Machine-learning estimates (not calculations):

BaSnO₃(100)/MgSe(100) heterojunction | ML-r2SCAN+rVV10 with HSE06 band edges | valence band offset ΔE_v (positive if lower in MgSe) -2.44 eV
H-doped Mo at 750 K | ML-r²SCAN | grain-boundary segregation free energy ΔG_seg -0.82 eV